Surrogate-model predictions

ML-predicted r2SCAN+rVV10 run on orthorhombic SrBi2Ta2O9(100)/cubic ZnS(100) interface finished: work of separation W_sep = 1.49 J m-2